% Tb₃Bi₁₄: ML-estimated θ_D = 120 K
Per our discussion, TaFeS₂ has an ML-estimated Debye characteristic temperature of 400 K.
At 300 K, BaO₂Ge has an ML-estimated Debye temperature of 277 K.
Update: Sr₈Ga₁₀.₁₃Si₃₅.₈₇ [Pm3̄n] ML-estimated θ_D is 390 kelvins.